| Formula | Space group | Theory | ΔH_f [eV atom⁻¹] |
|---|---|---|---|
| orthorhombic Mg5In3 | Cmmm | ML-DFT (r2SCAN) | -0.11 |
| triclinic Ba3Rh2O8 | P-1 | ML-r2SCAN+U | -1.91 |